# Surrogate-model predictions

formula, symmetry, case, functional, remark, result
Pt2NiMg3Y3, "P-62m, no. 189", -, ML-r²SCAN, -, imaginary part of the dielectric function at 633 nm 17.9
K3Ba3Fe3GeS11, Pmna, -, ML-r²SCAN+rVV10, -, average phonon frequency ⟨ω⟩ 179 cm-1
SrHfBr6, C2/m, Li on Sr's site, "ML-r²SCAN+rVV10, against HSE06's band edges", -, depth of the defect's deepest level from the nearer band edge 1.14 eV
La2Pd3ZrSn4, P-4m2, -, ML-r²SCAN, -, imaginary part of the dielectric constant due to interband transitions at 1.25 eV 23.4
Ag3PtMg4, "P4/mmm, no. 123", -, ML-r²SCAN, -, imaginary part of the dielectric constant due to interband transitions at 5 eV 2.97
amorphous Hf0.62Nb0.38OxNy (N/(N+O) = 0.47), -, -, ML-r²SCAN+rVV10, a learned potential made the glass, average cation coordination number 5.77
Na3Rh7, Cmmm, -, ML-r²SCAN, -, reflectivity at the bottom of the spectral dip 63.6 %
MgYSi2, "I41/amd, no. 141", -, ML-r²SCAN, -, intensity reflection coefficient at 450 nm 51.5 %